Machine-learning estimates.

| compound | symmetry | method | electronic permittivity |
|---|---|---|---|
| Ca6Mn3WC8N13 | P2_1 | ML-r2SCAN | 4.9 |